* amorphous Si0.4Al0.32La0.28O0.959N0.494: ML-HSE06 hybrid DFT (remark: a learned potential made the glass) predicted band gap E_g including band-tail states 4.11 eV